Surrogate-model predictions

Task: estimate the estimated HSE06 result for a Zn_Si-Ti_Si pair in hafnon (HfSiO4).
Answer: E_bind (Ti_Si^-1 + Zn_Si^-2 → (Ti_Si–Zn_Si)^-3, energy cost of separating the pair) -0.63 eV

Q: What does ML-HSE06 give for vanadium at an interstitial site complexed with copper at an interstitial site in baddeleyite-type HfO2?
A: The E_bind (neutral defects, energy cost of separating the pair) is 1.01 eV.